- CuI(0001)A (P63mc)/SiC2N4(111) (Pn-3m) heterojunction: ML-r²SCAN+rVV10 with HSE06 band edges valence band offset ΔE_v (positive if lower in the substrate) 1.74 eV
- Sc(0001)/B-terminated aluminium diboride-structured VB2(0001) interface: ML-r²SCAN+rVV10 (remark: this method failed a lab check) interfacial cleavage energy 5.60 J/m2
- non-crystalline HfO2–La2O3–Sc2O3 (75 mol% HfO2, 12.5 mol% La2O3, 12.5 mol% Sc2O3): ML-r2SCAN (remark: a learned potential made the glass) static relative permittivity ε_r 20.7
- non-crystalline SiO2–CaO (93 mol% SiO2, 7 mol% CaO): ML-r²SCAN+rVV10 (remark: a learned potential made the glass) mass density (ρ) 2.29 g/cc
- InLiK2As2 (space group Cmce), In-site vacancy (V(In)): ML-HSE06 (remark: further charges may be stable) transition level ε(0/1-) measured from the VBM 0.67 eV
- (100) Cr8B surface (space group Cmcm): ML-PBEsol E_vac − E_F 4.64 eV
- C10H8I3InO2 (space group P-1): ML-HSE06 predicted band gap E_g 3.16 eV
- Be2Sn2Sb3As (space group C2), (100) surface, from the bulk band edges: ML-r²SCAN+rVV10 E_vac − E_VBM 4.75 eV
- amorphous Zn59Sn21Si20 oxide: ML-r²SCAN+rVV10 (remark: a learned potential made the glass) Young's modulus of elasticity 97 GPa
- (110) TaMg3HfLa2N7 surface (space group Pbam): ML-r2SCAN E_vac − E_VBM 3.09 eV
- PtPdS3 (space group P-1): ML-HSE06 predicted band gap E_g 1.22 eV
- BiPSe2S2 (space group P222): ML-r²SCAN and r²SCAN+rVV10 static relative permittivity 19.8
- film of Fe3N on GaN(000-1): ML-r2SCAN interfacial energy γ 2.36 J/m2
- lithium vanadyl arsenate (LiVO(AsO4)) (space group Pnma): ML-r²SCAN+U and PBEsol+U static relative permittivity 11.2
- Y4MgCr3O12 (space group P-1): ML-r²SCAN+U (remark: without LO-TO splitting) highest Γ-point phonon frequency 689 cm⁻¹
- F-43m GaSb(110) on R-3m TlSbTe2(0001): ML-r²SCAN+rVV10 with HSE06 band edges valence band offset ΔE_v (positive if lower in the substrate) -0.15 eV
- LaAlxY1−xO3 (x = 0.5)/BaZrO3 heterostructure, strained to Y0.5Bi0.5LuO3 (001): an ML model of a dielectric-dependent hybrid with spin–orbit coupling (remark: this method failed a lab check) conduction band offset ΔE_c (positive if lower in the first layer) -1.75 eV
- Zn2CoLa3 (space group Pnma): ML-r2SCAN shear modulus G 13.9 GPa
- CuZr2P (space group P21/m): ML-r2SCAN ρ(300 K) 36.4 μΩ cm
- zirconium (Zr) (space group Im-3m), dilute-limit Al incorporation: ML-r2SCAN E_sol relative to the pure solute element -0.81 eV
- MgMo3S4 (space group P-1), F on S's site, in the growth that favours it most: ML-r²SCAN with HSE06 band edges (remark: further charges may be stable) defect formation enthalpy with the Fermi energy at midgap 1.62 eV
- Am3Al2Te3RhO18 (space group Pm-3m): ML-r2SCAN static relative permittivity 15.2
- UY2Ba3KCl3O8 (space group P21/m): ML-r2SCAN (remark: without LO-TO splitting) highest Γ-point phonon frequency 715 cm⁻¹
- FeNiSmCaO6 (space group P21), Ni vacancy hopping, ion charge: 3, path: the easiest: ML-HSE06 on a learned potential's paths migration barrier E_m 2.29 eV